Estimated by a model fitted to DFT

| compound | symmetry | system | method | migration barrier [eV] |
|---|---|---|---|---|
| rock-salt TiN | - | silver–vacancy pair moving on the nitrogen sublattice | ML-predicted r2SCAN meta-GGA | 4.37 |
| zirconium dioxide | P42/nmc | V_{Zr}-mediated Al_{Zr} diffusion, tetragonal, q=-5 | surrogate HSE06 hybrid DFT | 2.59 |
| BeO | P63mc | Ti migration by the interstitial mechanism, wurtzite, charge +1 | surrogate HSE06 hybrid DFT | 1.25 |
| silicon carbide | F-43m | phosphorus hopping between interstitial positions, 3C, q=0 | ML-HSE06 hybrid DFT | 1.53 |
| ZnSe | F-43m | Bi migration by the interstitial mechanism, zinc-blende, charge +1 | ML-estimated HSE06 hybrid DFT | 0.92 |
| TiO2 | P42/mnm | Pd migration by the interstitial mechanism, rutile, charge +3 | surrogate r2SCAN meta-GGA | 1.16 |
| GeO2 | P3121 | Mo migration by the interstitial mechanism, α-quartz, charge +3 | ML-predicted r2SCAN meta-GGA | 1.12 |
| gallium(III) arsenide | F-43m | V_{Ga}-mediated W_{Ga} diffusion, zinc-blende, q=0 | ML-predicted r2SCAN meta-GGA | 2.26 |